Estimated by a model fitted to DFT

wurtzite GaN (space group P63mc), Lu on Ga's site next to Te on N's site
functional: surrogate HSE06
remark: shallow levels aren't counted
+2/+1 level, VBM-referenced: 0.39 eV

diamond (C), single C interstitial adjacent to one N atom in an interstitial position
functional: ML-predicted HSE06
remark: shallow levels aren't counted
thermodynamic +1/0 level above the valence band: 1.53 eV

HfZrO4 (space group Pc), Y substituting for Hf and one Co atom in an interstitial position on neighbouring sites, an ordered alloy
functional: ML-predicted HSE06
binding energy (positive if they attract) (between neutral defects): 3.93 eV

4H-SiC, Ba in place of one Si atom paired with a N atom at an interstitial site
functional: surrogate HSE06
stabilization energy of the pair in Ba_Si(0) + N_i(+1) → Ba_Si–N_i(+1): 1.54 eV